ML estimates for possibly hypothetical materials

crystal, space group, case, functional, remark, transition level above valence band (0/-1) [eV]
triclinic CaAl2Si2O8 (CAS2), P-1, cobalt-on-calcium substitution, ML-r2SCAN with HSE06 band edges, further charges may be stable, 5.2
hexagonal MoTe2 (molybdenum ditelluride), P-6m2, hydrogen interstitial, ML-r2SCAN+rVV10 with HSE06 band edges, further charges may be stable, 1.2
trigonal HfS2 (hafnium disulfide), P-3m1, vanadium-on-hafnium substitution, ML-DFT-HSE06, further charges may be stable, 0.4
monoclinic Y2Ge2O7 (yttrium pyrogermanate), C2/m, germanium-site vacancy, ML-r2SCAN with HSE06 band edges, further charges may be stable, 2.9
trigonal AgAsTeO6, P-31c, germanium-on-arsenic substitution, ML-DD-RSH-CAM, further charges may be stable, 1.3
Ag2InBS4, I-4, S vacancy, ML-r2SCAN with HSE06 band edges, further charges may be stable, 2.0
ZrSe2, P-3m1, B on Se's site, ML-DFT-HSE06, further charges may be stable, 0.2
9R perovskite barium metasilicate, -, potassium-on-barium substitution, ML-DD-RSH-CAM, further charges may be stable, 1.4
cubic Sc2Si2O7 (scandium disilicate), Fd-3m, magnesium-on-scandium substitution, ML-r2SCAN with HSE06 band edges, further charges may be stable, 1.0
orthorhombic SrTiTeO6, Pmc2_1, lithium-on-strontium substitution, ML-r2SCAN with HSE06 band edges, further charges may be stable, 1.2
trigonal SrCd2MgSi2O8, P-3, strontium-site vacancy, ML-DD-RSH-CAM, further charges may be stable, 2.1
monoclinic PdSeS, P2_1/c, gadolinium-on-palladium substitution, ML-r2SCAN+rVV10 with HSE06 band edges, further charges may be stable; 4f levels left out, 0.8
trigonal YF3 (yttrium fluoride), P-3c1, zirconium-on-yttrium substitution, ML-r2SCAN with HSE06 band edges, further charges may be stable, 8.5
ScAl3N4, Cm, C on N's site, ML-r2SCAN with HSE06 band edges, further charges may be stable, 1.8
tetragonal BeSnAs2, I-42d, arsenic-site vacancy, ML-r2SCAN with HSE06 band edges, further charges may be stable, 0.7
triclinic Li6CuB4O10, P-1, cobalt-on-boron substitution, ML-DFT-HSE06, further charges may be stable, 2.1